Crystal & Symmetry & System & Theory & Remark & Result \\
\hline
amorphous W60Zn40 & - & - & ML-DFT (r2SCAN) & a learned potential made the glass & density 14.91 g/cm³ \\
single-layer GeS/TiTe₂ & - & - & ML-r2SCAN+rVV10 & - & unrelaxed work of separation 0.30 J/m² \\
tetragonal BaAuH & #129 & - & ML-r2SCAN+rVV10 & without LO-TO splitting & highest zone-center phonon 1136 cm⁻¹ \\
Rh5Ir & P4/mmm & (113) surface & ML-DFT (r2SCAN) & - & work function 5.13 eV \\
orthorhombic CsZnScS₃ (011) & #63 & - & ML-r2SCAN+rVV10 & - & surface energy 0.52 J/m² \\
O-terminated diamond(111) covered by Zr₂Rh & - & - & ML-r2SCAN with HSE06 band edges & this method failed a lab check & electron barrier 3.76 eV \\
single-layer WSSe (S side down)/NbSe₂ & - & - & ML-r2SCAN+rVV10 & - & unrelaxed work of separation 0.30 J/m² \\
bilayer CuCl₂O₄ & - & - & ML-r2SCAN+rVV10 & this method failed a lab check & work of separation 0.278 J/m² \\
Sb₂Te₃(0001)/hexagonal GaN(101̄0) interface & - & - & ML-r2SCAN+rVV10 with HSE06 band edges & - & valence offset (film less substrate) 1.30 eV \\
amorphous Zn₁₆.₄Al₁₂.₇Si₁₁.₉O₅₉.₁ & - & - & ML-DFT (r2SCAN) & a learned potential made the glass & static dielectric constant 8.2 \\
Mg9Ge3W2O21 & C2/m & Ge and Mg on each other's sites, charge: 0 & ML-DFT (r2SCAN) & - & energy to exchange two nearby atoms 1.01 eV \\
amorphous SiO2/HfO2 with an oxide layer of 50% In and 50% Mo & - & - & ML-DFT (r2SCAN) & a learned potential made the glass; this method failed a lab check; the HfO2 is largely crystalline & threshold shift -0.205 V \\